Approximate values from a learned model for known or invented materials.

Calculations on Pt₂PdSn₂MnZr₁₀ [C2/m, no. 12] with ML-r2SCAN meta-GGA yield an estimated Eg of 0.00 eV.
With ML-r2SCAN meta-GGA, we obtain for Y3MnGaTe7 [P63] (remark: without LO-TO splitting) a top zone-centre optical mode of 228 cm-1.
Calculations on C₆H₁₁N₁₅O₆ [P-1, no. 2] with ML-r2SCAN+rVV10 yield a mh* of 11.8 m_e.
Calculations on Ti4NbRh5 [P4/mmm] with ML-r2SCAN meta-GGA yield a K0 of 210 GPa.
With ML-r2SCAN meta-GGA, we obtain for Cu2CdGeTe3S [Cm] a modulus of rigidity of 23.7 GPa.
With ML-r2SCAN+rVV10 with HSE06 band edges, we obtain for ZrGeO₄(112) covered by LuIr₂(111) (remark: this method failed a lab check) an n-type Schottky barrier height of 1.74 eV.
With ML-r2SCAN+rVV10, we obtain for BaSrMg2Zn2P4 [P21/m] an effective mass of electrons of 0.39 m_e.
Calculations on bismuth rubidium telluride (BiRbTe) [Pnma, no. 62] with ML-r2SCAN meta-GGA yield a modulus of rigidity of 6.5 GPa.
With ML-HSE06+SOC, we obtain for In0.8125Ga0.1875As/In0.4375Ga0.5625Sb on InAs(001) (remark: this method failed a lab check) a valence band offset ΔEv (positive if lower in the second layer) of -0.71 eV.
With ML-r2SCAN+rVV10, we obtain for Sc₂Ge₄Te₂Se₁₁ [Pnma, no. 62] an estimated Eg of 0.94 eV.
Calculations on amorphous La₃₇.₆Hf₄.₂O₄₅.₅N₁₂.₈ with ML-r2SCAN+rVV10 (remark: a learned potential made the glass) yield a modulus of elasticity in tension of 76 GPa.
With ML-r2SCAN+rVV10, we obtain for the (010) surface plane of Al₃TlRbCs₃S₈ [P1, no. 1] (from the bulk band edges) an E_vac − E_VBM of 4.60 eV.